Estimates for ideal, clean interfaces

| Crystal | Theory | Remark | Result |
|---|---|---|---|
| Pm3̄m YMg(110)/R3̄m Bi₂Te₂Se(0001) | ML-predicted r2SCAN+rVV10 | this method failed a lab check: work of separation | separation work 1.61 J m-2 |
| TiN(001) in contact with Si-terminated Ti₃SiC₂(0001) | ML-predicted r2SCAN+rVV10 | this method has passed no lab check, and failed one on pairs that react | ideal work of separation (W_sep) 1.8 J m-2 |
| Fm-3m ZrN(100) on Fd-3m LaPt2(111) | ML-predicted r2SCAN+rVV10 | - | separation work 1.99 J m-2 |
| P6₄22 TaSi₂(101̄0)/I4/mmm In(110) | ML-predicted r2SCAN+rVV10 | - | separation work 2.03 J m-2 |
| P6₃mc Ru₇B₃(0001)/Pm3̄m RuAl(111) | ML-predicted r2SCAN+rVV10 | - | separation work 4.93 J m-2 |
| Pnma PdGe(011) on I4/mmm Bi2O2Te(112) | ML-predicted r2SCAN+rVV10 | this method failed a lab check: work of separation | separation work 1.13 J m-2 |
| Pbca ZnSb(010) on P4/nmm AgLaOS(102) | ML-predicted r2SCAN+rVV10 | - | separation work 0.68 J m-2 |
| Fm3̄m Co₂FeAl(111)/I4/mmm Rb₂HgO₂(001) | ML-predicted r2SCAN+rVV10 | this method failed a lab check: work of separation | separation work 0.24 J m-2 |
| Pm3̄m Sc₃InN(110)/P6₃/mmc V₂AlC(101̄0) | ML-predicted r2SCAN+rVV10 | - | separation work 2.32 J m-2 |
| Pm3̄m YPt₃(110)/Ibam Na₃AgO₂(110) | ML-predicted r2SCAN+rVV10 | this method failed a lab check: work of separation | separation work 1.54 J m-2 |
| Pca2₁ HfO₂(110)/Pnma SrGd₂O₄(001) | ML-predicted r2SCAN+rVV10 | - | separation work 1.83 J m-2 |
| Pm-3m MgAu(110) on Pnma SrCaSi(100) | ML-predicted r2SCAN+rVV10 | this method failed a lab check: work of separation | separation work 1.11 J m-2 |
| Pm3̄m ThRh₃(111)/I4̄2d AgGaSe₂(103) | ML-predicted r2SCAN+rVV10 | this method failed a lab check: work of separation | separation work 2.49 J m-2 |
| P4/mmm TiAlN₂(001) [rock salt (100)]/F4̄3m InP(100) | ML-predicted r2SCAN+rVV10 | this method failed a lab check: work of separation | separation work 1.56 J m-2 |
| Fd3̄m Ge(100)/P3₁21 Te(101̄0) | ML-predicted r2SCAN+rVV10 | - | separation work 0.83 J m-2 |
| P4/mbm Ta3B2(100) on I41/a SrZnF4(101) | ML-predicted r2SCAN+rVV10 | this method failed a lab check: work of separation | separation work 2.17 J m-2 |
| P6₃/mmc Hf(101̄1)/P2₁2₁2₁ BaSiO₃(001) | ML-predicted r2SCAN+rVV10 | this method failed a lab check: work of separation | separation work 1.47 J m-2 |
| P6₃/mmc Ta₄AlC₃(0001)/Pnma FeB(110) | ML-predicted r2SCAN+rVV10 | - | separation work 4.16 J m-2 |
| I4/mcm Ta₂Ni(110)/P4₂/nmc HfO₂(001) | ML-predicted r2SCAN+rVV10 | this method failed a lab check: work of separation | separation work 2.97 J m-2 |
| P4/mmm TiAlN₂(001) [rock salt (100)]/Fm3̄m Rb₂TeCl₆(111) | ML-predicted r2SCAN+rVV10 | this method failed a lab check: work of separation | separation work 1.28 J m-2 |
| Cmcm VB(010)/F4̄3m ZnTe(110) | ML-predicted r2SCAN+rVV10 | this method failed a lab check: work of separation | separation work 2.22 J m-2 |
| Pnma IrGe(001)/I4/mcm Cr₅B₃(001) | ML-predicted r2SCAN+rVV10 | - | separation work 4.48 J m-2 |
| Pm3̄m HfRu(110)/Pnma LaScO₃(100) | ML-predicted r2SCAN+rVV10 | this method failed a lab check: work of separation | separation work 2.32 J m-2 |
| Fm3̄m CrN(100)/P6₃/mmc YCuO₂(112̄2) | ML-predicted r2SCAN+rVV10 | - | separation work 1.92 J m-2 |
| P3̄1m BaSb₂O₆(101̄1)/Fm3̄m K₂Pt(110) | ML-predicted r2SCAN+rVV10 | - | separation work 0.79 J m-2 |
| R3̄m Bi(011̄2)/P3̄m1 CaMg₂Bi₂(101̄1) | ML-predicted r2SCAN+rVV10 | this method failed a lab check: work of separation | separation work 0.48 J m-2 |
| Fm3̄m Mg₂Si(111)/R3̄m RbLuS₂(101̄4) | ML-predicted r2SCAN+rVV10 | - | separation work 0.65 J m-2 |
| P6̄m2 MoC(101̄0)/I4₁md TaP(001) | ML-predicted r2SCAN+rVV10 | - | separation work 5.56 J m-2 |
| P6₃/mmc MnSb(101̄0)/Pm3̄n Nb₃Ge(110) | ML-predicted r2SCAN+rVV10 | - | separation work 2.88 J m-2 |
| Pnma TcP3(100) on P43212 Cu2S(102) | ML-predicted r2SCAN+rVV10 | - | separation work 1.03 J m-2 |
| Fdd2 Ba₃P₄(010)/R3̄m KPrO₂(101̄4) | ML-predicted r2SCAN+rVV10 | - | separation work 0.45 J m-2 |
| Pnma PrScO3(100) on R-3m Cs2O(10-14) | ML-predicted r2SCAN+rVV10 | - | separation work 0.94 J m-2 |